Estimates, from a fitted model

compound | ML-estimated energy gap [eV]
Bi2Sb2Te3Se3 (R3m) | 0.19
Cs2EuSnS4 | 2.2
Mg0.18Mn0.82GeN2 | 2.8
Ag2In2Ge0.95Si0.05Se6 | 1.6
AgCaBr0.11F2.89 | 4.9
NiCo4MgO8 | 1.7
Te0.92Se0.08I | 1.1
AgLi3N3Nb | 2.6
Li1.8Na4.2MoN4 (P42/nmc) | 2.5
Cr2Gd2Si2O5 | 1.8
Rb2GeAs2Se6 (P21/c) | 1.7
K0.9Cs0.1SmSiS4 | 3.5
CuC30.4Hf1.6N8Cl16 (C2/m) | 2.3
Rh2Se3 | 0.53
Ba0.75Ca0.25CuP | 1.1
ZnC0.75Ir0.25S3 | 2.5
Bi6K3ClO10 | 2.9
Ni2PbO4 | 1.4
CrCsTe2 | 0.8
Dy2Te4Cd | 1.1
CdSiAgHgS4 | 2.2
ZnPS (Pbca) | 1.8
Ca2Sr2B4O10 | 6.3
Tl0.92K0.08BiSb2Se6 | 0.9
Ga5Cd4KO12 | 2.8
Ag3Sr9K3Sb3As5 | 1.1
Cd3.2Co0.8As2Br3 | 1.8
Cu1.92O0.96N0.114B0.006 | 2.4
HoCr0.98Fe0.02TeO6 | 2.6
CsPb2Cl0.91Br4.09 | 3.8
Cs0.45Na2.55MoClO4 | 4.5
Rb1.6Cs0.4PdCl6 (Fm-3m) | 1.9